ML-r2SCAN gives Sc2ZrAl3 (R-3m) a reflectivity for light of wavelength 450 nm of 51.4 %.
ML-r2SCAN predicts that W2RhIr2V5 (P4mm) has a reflectivity for light of wavelength 450 nm of 60.3 %.